Q: What does ML-r²SCAN+rVV10 with HSE06 band edges give for Pbca ZnSb(001) on a Pnma Sb<sub>2</sub>S<sub>3</sub>(100) substrate?
A: The VBO (ZnSb − Sb<sub>2</sub>S<sub>3</sub>) is 1.4 eV.